crystal & space group & theory & interband contribution to ε$_2$ at 1.5 eV \\
\hline
tetragonal Au$_6$Rh$_{12}$Ga$_3$SmCe$_2$ & P4/mmm & ML-r²SCAN & 33 \\
cubic Ca$_4$SbAs$_2$ & F$\bar{4}$3m & ML-r²SCAN & 1.3 \\
tetragonal Zr$_6$MgGe & P4/mmm & ML-r²SCAN & 31 \\
Y20In3Fe12Sb2Pd8 & I-4m2 & ML-r²SCAN & 23 \\
orthorhombic Au$_6$Pd$_{14}$Bi$_7$Sc$_8$Ba$_2$ & Pmmm & ML-r²SCAN & 21 \\
tetragonal AlAu$_4$Cu$_3$ & I4/mmm & ML-r²SCAN & 4.2 \\
tetragonal AuHfZrN & P4mm & ML-r²SCAN & 24 \\
tetragonal Ir$_2$CoTi$_3$ & P4/mmm & ML-r²SCAN & 22 \\
tetragonal AuPdAgFe$_3$ & P4/mmm & ML-r²SCAN & 20 \\
Zr3Nb6Ge3Te7 & I-4m2 & ML-r²SCAN & 15 \\
orthorhombic SnNiTe & Cmcm & ML-r²SCAN+rVV10 & 31 \\
Ti2Pt9Bi & P4/mmm & ML-r²SCAN & 35 \\
Sr6Ca4Ge5B10Au5 & P-1 & ML-r²SCAN & 12 \\
rhombohedral RuCo$_3$Fe$_4$ & R$\bar{3}$m & ML-r²SCAN & 25 \\
cubic Pd$_{13}$S$_3$ & Fd$\bar{3}$m & ML-r²SCAN & 23 \\
trigonal SnSc$_2$Er$_{10}$B$_2$S$_9$ & P$\bar{3}$1m & ML-r²SCAN & 11 \\
LaMg2Bi3 & P31m & ML-r²SCAN & 13 \\
orthorhombic Ga$_2$Cu$_3$Sr$_3$ & Cmcm & ML-r²SCAN & 21 \\
hexagonal BiSr & P6$_3$/mmc & ML-r²SCAN+rVV10 & 0.46 \\
Hf3VN & Pm-3m & ML-r²SCAN & 22 \\
hexagonal Zn$_3$ZrLa & P6$_3$/mmc & ML-r²SCAN & 25 \\
tetragonal InRh$_5$LaAs$_2$ & P4/mmm & ML-r²SCAN & 32 \\
orthorhombic Cu$_2$PtPd & Cmmm & ML-r²SCAN & 22 \\
tetragonal Pt$_4$LaSr$_2$Si$_3$ & P$\bar{4}$m2 & ML-r²SCAN & 17 \\